# Neural-network predictions for known or invented materials (not first-principles results)

- amorphous As38Si20Se42: ML-r2SCAN+rVV10 (remark: a learned potential made the glass) formation energy -0.16 eV/atom